These calculated values have been blurred a little, so none is exact

4H-SiC, F on C's site next to interstitial F
functional: approximate HSE06
binding energy (positive if they attract) (Fermi level at the valence band's top): 2.88 eV